A fitted model's guesses for materials that may not exist (not simulated directly).

crystal & space group & case & theory & remark & result \\
\hline
amorphous Te-Si-S (45 at.% Si and 4 at.% S, balance Te) & - & - & ML-r2SCAN with HSE06's shift & a learned potential made the glass; this method failed a lab check & estimated optical band gap (Tauc) 1.2 eV \\
amorphous tantalum zirconium niobium hafnium oxide (Ta0.55Zr0.17Nb0.17Hf0.11O2.36) & - & - & ML-r2SCAN+rVV10 & a learned potential made the glass & ΔE_form -3.2 eV per atom \\
K(110) on NiGe(011) & - & - & ML-r2SCAN+rVV10 & this method failed a lab check & interfacial work of separation 1.2 J m-2 \\
Pb0.5Sr0.5HfO3/LaSc0.75Ga0.25O3 on PrScO3(001) & - & - & an ML model of a dielectric-dependent hybrid + spin-orbit coupling & this method failed a lab check & E_c(second layer) - E_c(first layer) 1.4 eV \\
amorphous Sn65Zn20Al15 oxide & - & - & ML-r2SCAN+rVV10 & a learned potential made the glass & Young's modulus (Y) 129 GPa \\
tetragonal Al2CTe & P41212 & C–Al antisite pair, charge: 0 & ML-r2SCAN & - & close anti-site pair energy 5.9 eV \\
InSe & R3m & N on Se's site & ML-HSE06 & further charges may be stable & (+1/0) donor level above the valence band 0.0 eV \\
CuBS2 & P21/c & interstitial H & an ML model of the study of a defect (r2SCAN+rVV10, against HSE06's band edges) & further charges may be stable & ΔE_f of the defect at midgap under optimal growth conditions for its formation 1.2 eV \\